Estimated by a model fitted to DFT

[ML-estimated DFT-HSE06] rutile SnO2 (P42/mnm), Re on Sn's site next to interstitial Be: binding energy of the complex for (Re(Sn)–Be(i))^+3 formed from Re(Sn)^+1 + Be(i)^+2 (isolated defects minus complex) = -0.66 eV
[ML-predicted DFT-HSE06] h-BN (P63/mmc), W on B's site next to interstitial Na: binding energy of the complex for (W(B)–Na(i))^+3 formed from W(B)^+2 + Na(i)^+1 (isolated defects minus complex) = -0.99 eV